Predictions of a model fitted to DFT for materials that may not exist:

1. ordered In0.75Ga0.25P [P-43m], 300 K: ML-r²SCAN lattice thermal conductivity without isotope scattering 49 W m-1 K-1
2. Bi2BaO6 [P-31m], substitutional K on the Ba site: ML-DD-RSH-CAM (remark: further charges may be stable) trap level Et − Ev (0/-) 2.1 eV
3. Ag(111)/PbF2(111) (fluorite structure): ML-r²SCAN+rVV10 with HSE06 band edges Schottky barrier to the conduction band 2.2 eV
4. Si2O3(SO3) [C2/m]: ML-r²SCAN static εr 4.6